* CaMgSi2As4 [I-42d]: ML-HSE electronic contribution to the dielectric constant 9.3
* ordered Rb0.5Li0.5O [C2/m]: ML-HSE electronic contribution to the dielectric constant 2.47
* ScOI [Pmmn]: ML-HSE electronic contribution to the dielectric constant 4.15
* TbSi2H10C2N [Pm]: ML-HSE06, on the structure from r2SCAN ε_∞ (HSE06) 3.18